Approximate values from a learned model for real and hypothetical materials.

NiSi2(111)/ML WSSe (S side down)
functional: ML-r2SCAN+rVV10
unrelaxed work of separation: 0.4 J/m²